Estimates, from a fitted model

ML-estimated thermal conductivity λ [W m⁻¹ K⁻¹]:
KSrAl5O9 2.9
Na2MgSi 2.5
Cd0.51Mg0.49Se 3.7
CuI2 1.5
CsNi2BiSe3 1.1
Ba3O2Se 2.1
KBiTeO 0.9
Ag3SbSe3 0.26
Rb2Zr3OCl12 0.75
NaEuO2 4.9
CsYS2 (R-3m, no. 166) 2.3
NbFeSn 8.0
LiNiTa2GaSe8 1.1
Li0.6Ag0.4InSe2 1.1
NdSbS2O (P4/nmm) 1.9
Mg0.04Zn0.96Se 8
Ag3NbS3.9Se0.1 0.9
Ag0.92Cu0.08Cl 0.45
Se6Br2O11 2.0
ErIrSn3 13
Al0.03Ga0.97As 19
Gd0.99B0.01VO4 8
Li6Ca3Se4S2 4.3
Ni5As4 14